Estimated by a model fitted to DFT

Fm-3m HgPo(100) on Fm-3m PtIn2(110) / ML-estimated r²SCAN+rVV10 / work of separation: 1.35 J/m²
NbPd3(001)/TbZn(100) / ML-estimated r²SCAN+rVV10 / work of separation: 3.8 J/m²
NiAl(110)/anatase-type TiO2(001) / ML-estimated r²SCAN+rVV10 (remark: this method failed a lab check: a work of adhesion's change between two substrates) / work of separation: 1.2 J/m²
Pr2O2Te(101)/Tl2PtCl6(111) / ML-estimated r²SCAN+rVV10 / work of separation: 0.73 J/m²
AlB2(10-12)/TaRu(101) / ML-estimated r²SCAN+rVV10 / work of separation: 4.04 J/m²
TiRe(110)/Ti(10-10) / ML-estimated r²SCAN+rVV10 / work of separation: 5.22 J/m²
ThOS(001)/YNiSb(100) / ML-estimated r²SCAN+rVV10 / work of separation: 1.31 J/m²
RbAu(110)/CuFeO2(01-12) / ML-estimated r²SCAN+rVV10 / work of separation: 0.81 J/m²
Hf5Si3(10-10)/BP(110) / ML-estimated r²SCAN+rVV10 (remark: this method failed a lab check: work of separation) / work of separation: 3.75 J/m²
Ru(0001)/GaPO4(01−12) / ML-estimated r²SCAN+rVV10 (remark: this method failed a lab check: a work of adhesion's change between two substrates) / work of separation: 1.3 J/m²
Ti3O(0001)/MgB2(10-10) / ML-estimated r²SCAN+rVV10 / work of separation: 5.97 J/m²
YPd3(111)/Fe(110) / ML-estimated r²SCAN+rVV10 / work of separation: 3.37 J/m²
Cs(100)/V3S(110) / ML-estimated r²SCAN+rVV10 / work of separation: 0.77 J/m²
Nb3Pt(110)/HoTl(110) / ML-estimated r²SCAN+rVV10 / work of separation: 3.41 J/m²
PdAs2(100)/In(001) / ML-estimated r²SCAN+rVV10 / work of separation: 1.38 J/m²
SnO2(101)/FeP2(010) / ML-estimated r²SCAN+rVV10 / work of separation: 2.42 J/m²
SrMg2N2(0001)/LiI(111) / ML-estimated r²SCAN+rVV10 / work of separation: 0.61 J/m²
Ga(010) on BiOCl(001) (matlockite structure) / ML-estimated r²SCAN+rVV10 (remark: this method failed a lab check: a work of adhesion's change between two substrates) / work of separation: 0.32 J/m²
V3Sn(110)/Rb2HgO2(001) / ML-estimated r²SCAN+rVV10 (remark: this method failed a lab check: work of separation) / work of separation: 0.38 J/m²
Ti5Te4(100)/TiAl(110) / ML-estimated r²SCAN+rVV10 / work of separation: 1 J/m²
RbErS2(0001)/Ga2Te5(100) / ML-estimated r²SCAN+rVV10 / work of separation: 0.34 J/m²
BaTe3(100)/BeO2H2(011) / ML-estimated r²SCAN+rVV10 / work of separation: 0.65 J/m²
Ga(001)/CuGaS2(110) / ML-estimated r²SCAN+rVV10 (remark: this method failed a lab check: work of separation) / work of separation: 0.64 J/m²
ZrMo2(100)/Ni(100) / ML-estimated r²SCAN+rVV10 / work of separation: 4.66 J/m²
YAg(100)/HfW2(110) / ML-estimated r²SCAN+rVV10 / work of separation: 3.66 J/m²
TaB(010)/Nb3Si(100) / ML-estimated r²SCAN+rVV10 / work of separation: 4.81 J/m²
CeO2(111)/cubic ZnS(111)A / ML-estimated r²SCAN+rVV10 / work of separation: 0.96 J/m²
Zr(0001)/TiSi(210) / ML-estimated r²SCAN+rVV10 (remark: this method has passed no lab check, and failed one on pairs that react) / work of separation: 3.42 J/m²
I4/mmm TiAl3(001) on Pnma YCuS2(100) / ML-estimated r²SCAN+rVV10 (remark: this method failed a lab check: work of separation) / work of separation: 1.33 J/m²
P6/mmm AlB2(0001) on P-62m SrP(10-10) / ML-estimated r²SCAN+rVV10 (remark: this method failed a lab check: work of separation) / work of separation: 1.67 J/m²
Cmce Ga(001) on Immm Ti3B4(001) / ML-estimated r²SCAN+rVV10 / work of separation: 2.92 J/m²
PtSb(10-10)/SrZnF4(001) / ML-estimated r²SCAN+rVV10 (remark: this method failed a lab check: work of separation) / work of separation: 0.25 J/m²